compound	symmetry	theory	imaginary relative permittivity (2nk) at 633 nm
AuGaZn2	C2/m	ML-r2SCAN	27.9
CeIn	#57	ML-r2SCAN	20.4